# Learned estimates of DFT results for possibly hypothetical materials (not simulated directly)

With ML-HSE06, we obtain for BeLi₂SiTe₄ in Cmc2₁, orthorhombic an estimated band gap of 1.70 eV. Calculations on amorphous Si47Ca29Ni24 oxide with ML-r2SCAN+rVV10 (remark: a learned potential made the glass) yield a gravimetric density of 3.05 g/cm3. With an ML model of a dielectric-dependent hybrid with spin–orbit coupling, we obtain for LaAl0.75In0.25O3/Ca0.5Pb0.5SnO3 on Sr0.5Pb0.5Hf0.75Ti0.25O3(001) (remark: this method failed a lab check) a valence band offset E_v(LaAl₀.₇₅In₀.₂₅O₃) − E_v(Ca₀.₅Pb₀.₅SnO₃) of -0.61 eV. With ML-r2SCAN+D3, we obtain for amorphous Si11Sb7Te82 (remark: a learned potential made the glass) an estimated bandgap energy with band tails omitted of 0.97 eV. With ML-HSE06, we obtain for F₈GeSb₂ in C2/m, monoclinic a high-frequency dielectric constant of 2.82. Calculations on bilayer GeNI with ML-r2SCAN+rVV10 (remark: this method failed a lab check) yield a W_sep of 0.238 J/m^2. Calculations on Hᵢ in F₆HgSc₂ in Fd3̄m, cubic with an ML model of the study of a defect (r2SCAN+rVV10, against HSE06's band edges) (remark: further charges may be stable) yield a defect formation enthalpy at mid-gap E_F under the growth conditions most favourable to the defect of 1.85 eV. With ML-r²SCAN, we obtain for the (001) surface of BiOI in P4/nmm a VBM depth below vacuum of 6.69 eV. With ML-RPBE, we obtain for the Cs₃F₆Na₂(110) surface in I4/mmm, tetragonal a ΔE_OOH* (RPBE) of 4.14 eV. With ML-r2SCAN with HSE06 band edges, we obtain for the InGaP₂(110)/PdSn interface (remark: this method failed a lab check) an electron barrier height of 0.95 eV. With ML-HSE06, we obtain for the Ca₂O₅Sr₃(102) surface in C2/m, monoclinic (from the bulk band edges) a VBM depth below vacuum of 4.61 eV. With ML-r2SCAN+U, we obtain for KV(HPO3)2 in Cmc21 (remark: without LO-TO splitting) a highest phonon wavenumber at q = 0 (without LO–TO splitting) of 2593 cm⁻¹.